Estimated by a model fitted to DFT

At the ML-estimated HSE06 level, a single Na atom replacing In and As at a site normally held by In side by side in zinc-blende InP (remark: shallow levels aren't counted) shows a E_C − ε(0/-1) of 0.2 eV.